According to ML-r2SCAN, Sr2Mg5Zn4 (C2/m) has a Debye-averaged speed of sound of 2.42 km s⁻¹.